# Neural-network predictions for known or invented materials (not simulated directly)

crystal, symmetry, case, theory, remark, result
a-Ta₀.₄₈Si₀.₄₇Al₀.₀₅O₂.₀₅₃N₀.₁₀₈, -, -, an ML model of a learned potential, -, density 4.58 g/cm³
lanthanum rhodium fluoride (LaRhF₇), P2₁/c, -, ML-r2SCAN, -, hole mass 22.5 m_e
Fm-3m ScS(100) on I4mm Pb2ZrTiO6(110) [perovskite (100)], -, -, ML-r2SCAN+rVV10, this method failed a lab check, work of separation 1.74 J/m²
Zn0.0625Cd0.9375Te/Zn0.3125Mg0.6875Se0.3125Te0.6875 on InAs(001), -, -, ML-HSE06 + spin-orbit coupling, this method failed a lab check, electron barrier from the first layer into the second 0.49 eV
sodium manganese technetium oxide (Na₃MnTc₂O₁₂), P2/c, (110) slab, ML-RPBE, -, adsorption energy of H by RPBE -1.24 eV
strontium bismuth rhodium oxide (Sr₃BiRhO₆), R3̄c, (112̄0) slab, ML-r2SCAN+rVV10, -, ionization potential 2.69 eV
Ga₁₁Ge₇Ti₈₂ metallic glass, -, -, ML-r2SCAN+rVV10, a learned potential made the glass, density 4.90 g/cm³
calcium cadmium tin sulfide (Ca₂CdSn₃S₆), Amm2, -, ML-r2SCAN+rVV10, -, shear modulus 27.9 GPa
amorphous 50SiO₂-29WO₃-14ZnO-7SnO₂ (mol%), -, -, ML-r2SCAN+rVV10, a learned potential made the glass, density 4.01 g/cm³
HfPd3 on N-terminated diamond(001), -, -, ML-r2SCAN with HSE06 band edges, this method failed a lab check, electron barrier 3.36 eV
RhSn/InGaP₂(110), -, -, ML-r2SCAN, -, interface energy 0.69 J/m²
YGa2RhO6, P21/m, (100) surface, ML-r2SCAN, -, surface energy 0.84 J/m²
tungsten sulfide (W₃S₇), C2, -, ML-r2SCAN+rVV10, -, mean electron effective mass 1.03 electron masses
Cs3Bi2Br9, P-3m1, O on Br's site, ML-r2SCAN+rVV10 with HSE06 band edges, further charges may be stable, transition level above valence band (+1/0) 0.62 eV
ML PbI₂ supported on ZrSiSe, -, -, ML-r2SCAN+rVV10, -, unrelaxed work of separation 0.21 J/m²
amorphous 64.9ZnO-17.5WO₃-14.4GeO₂-3.1Al₂O₃ (mol%), -, -, ML-r2SCAN, a learned potential made the glass, static dielectric constant 12.1